formula  symmetry  case  theory  remark  result
Cu2BaSnTe4  R3m  (0001) surface  ML-r2SCAN+rVV10  -  surface energy 0.4 J/m2
RbBaAg₂Te₄  I4mm, tetragonal  -  ML-r2SCAN+rVV10  -  formation energy -0.8 eV/atom
(131) Mg₂MnBe₆Zn₄Ni₂Te₁₅ surface  Cm, monoclinic  -  ML-r2SCAN+rVV10  -  ionization energy 5.1 eV
Fm-3m CdF2(110) on F-43m InP(100), fit 2  -  -  ML-r2SCAN+rVV10 with HSE06 band edges  -  valence offset (film less substrate) -4.3 eV
Y3Pt  Pnma  -  ML-r²SCAN  -  formation energy -0.7 eV/atom
(100) Nb₂V₃Ga₁₀Fe₂₅ surface  P4̄m2, tetragonal  -  ML-r²SCAN  -  surface energy 2.1 J/m2
amorphous Si53Al39Ta8 oxide  -  -  an ML model of a learned potential  -  density 2.8 g/cm³
Pt3Rh2Pd5Ag10  I4/mmm  -  ML-r²SCAN  -  phonon-limited resistivity at 300 K 8 μΩ cm
Fe₃Cd on HfSiO₄, interfacial oxygen 4.5 nm⁻²  -  -  ML-r²SCAN  a learned potential made the glass  unrelaxed work of separation 1.4 J/m²
Co(0001) on rutile-type TiO₂(100)  -  -  ML-r2SCAN+rVV10 with HSE06 band edges  -  electron barrier 0.4 eV
Ca3Nb6O11  P-3m1  -  ML-r2SCAN, quasi-harmonic to first order  -  mean linear thermal expansion at 300 K by r2SCAN 6 10⁻⁶/K
CdS(101̄0) covered by Re₂P  -  -  ML-r2SCAN with HSE06 band edges  this method failed a lab check  electron barrier 0.3 eV
trigonal Pr₂O₂S(0001) grown on SiO₂(001) (P4₁2₁2)  -  -  ML-r2SCAN+rVV10 with HSE06 band edges  4f levels left out  valence offset (film less substrate) 2.4 eV
(010) CoSeO₃F·3H₂O surface  P1̄, triclinic  from the bulk band edges  ML-HSE  -  ionization energy 6.7 eV
AgCu₂WS₄  I4̄2m, tetragonal  -  ML-r²SCAN  -  plasma frequency 1.4 eV
CaAlTaO5  C2/c  -  ML-HSE  -  static dielectric constant 28
CaHfCl6  P-31c  (3-1-21) surface  ML-r2SCAN+rVV10  -  surface energy 0.2 J/m2
Cd₄Ta₂O₉  Cc, monoclinic  -  ML-r²SCAN  -  shear modulus 53 GPa
(311̄) K₂Y₁₄ThTe₃₂Pb₈ surface  C2/m, monoclinic  -  ML-r2SCAN+rVV10  -  ionization energy 5.0 eV
amorphous 78.8SiO₂·17.6Ta₂O₅·3.6Y₂O₃  -  -  an ML model of a learned potential  -  density 3.8 g/cm³
amorphous Ag₁₅S₈₅  -  -  ML-r2SCAN+rVV10  a learned potential made the glass  formation energy 0.1 eV/atom
amorphous Ge₂₆Sb₂₂Te₂₂Se₃₀  -  -  ML-r²SCAN  a learned potential made the glass  static dielectric constant 29
SnGa2GeN4  I-42m  (102) surface  ML-r2SCAN+rVV10  -  ionization energy 5.1 eV
Rb₃GaO₃  C2/m, monoclinic  -  ML-r²SCAN  -  hole mass 14 m_e
SbWIr2Al  I-4m2  -  ML-r²SCAN  -  plasma frequency 3.0 eV
Pd(111) on NaCl(001)  -  -  ML-r2SCAN+rVV10  this method failed a lab check  work of separation 0.6 J/m²
NaBeH3  P21/c  -  ML-r²SCAN  -  hole mass 2.1 m_e
(103) Sc₂Zr₃N₄ surface  C2/m, monoclinic  -  ML-r²SCAN  -  work function 2.7 eV
MnRhP2  Pmn21  -  ML-r2SCAN, quasi-harmonic to first order  -  mean linear thermal expansion at 300 K by r2SCAN 11 10⁻⁶/K
ZrRu2O7  Pcca  -  ML-r2SCAN+rVV10  -  mean electron effective mass 1.2 m_e
amorphous 91CaO·6MgO·3TiO₂  -  -  ML-r2SCAN+rVV10  a learned potential made the glass  Young's modulus 71 GPa
Cs₆SeS₅  P321, trigonal  -  ML-r2SCAN+rVV10  -  predicted band gap 1.9 eV